Estimated by a model fitted to DFT

ML-r2SCAN+rVV10 run on tetragonal TaO2(101) on a hexagonal Na3As(0001) substrate (remark: this method failed a lab check: work of separation) finished: ideal work of separation (W_sep) = 0.64 J/m^2